hexagonal Ce3CuGeS7 [P63] by ML-B3LYP -> electronic permittivity 6.2
monoclinic AsCa2Lu2NaS2Se2 [C2/m] by ML-r²SCAN -> electronic permittivity by r2SCAN 6.3
rhombohedral O6Sc2SnSr [R3] by ML-HSE -> electronic permittivity 3.8
tetragonal AlO6TiV [P42nm] by ML-HSE -> electronic permittivity 6.0
Tl8YBi7O16 [P2] by ML-HSE -> electronic permittivity 5.5
monoclinic BaCuF6Rb2 [P21/c] by ML-HSE -> electronic permittivity 2.1
monoclinic AsSb3Sn2Zn2 [C2] by ML-r²SCAN -> electronic permittivity by r2SCAN 17
monoclinic HfO5Pb3 [P21] by ML-r²SCAN -> electronic permittivity 5.1
hexagonal Al3GaGe2Ni2O12 [P63] by ML-HSE -> electronic permittivity 3.4
rhombohedral AgAl3H6O14S2 [R-3m] by ML-r2SCAN+U and HSE06 -> electronic permittivity 2.6
rhombohedral CaHgMn2O6Sb [R-3] by ML-HSE -> electronic permittivity 4.1
triclinic C19H20INO3 [P1] by ML-HSE -> electronic permittivity 2.8
monoclinic As6O39WY15 [C2/m] by ML-HSE -> electronic permittivity 4.0
tetragonal As4BeSi2Zn [I-4] by ML-r2SCANh -> electronic permittivity 10
monoclinic O4PaY [C2/m] by ML-HSE -> electronic permittivity 4.5
rhombohedral NP3Sr6 [R-3] by ML-r²SCAN -> electronic permittivity 5.9
monoclinic O5SnW [C2/c] by ML-r²SCAN -> electronic permittivity by r2SCAN 4.3
hexagonal HfK2Mo3S2Se6 [P-6m2] by ML-HSE -> electronic permittivity 9
monoclinic H2OPb [P21] by ML-r²SCAN -> electronic permittivity by r2SCAN 5.1
orthorhombic O5RaTi2 [Pnma] by ML-HSE -> electronic permittivity 4.1
triclinic CoC2O2N2H6Br2 [P-1] by ML-HSE -> electronic permittivity 2.9
Cu2VTaSe4 [Pma2] by ML-r²SCAN -> electronic permittivity by r2SCAN 11
Ba3V2O8 [R-3m] by ML-r²SCAN -> electronic permittivity 3.7
monoclinic AlO2 [C2/m] by ML-r2SCAN+U+rVV10 and HSE06 -> electronic permittivity 3.0